Formula	Space group	Case	Theory	E_vac − E_VBM [eV]
WCa3O6(01-12) slab	R-3, no. 148	from the bulk band edges	ML-DFT (r2SCAN)	5.1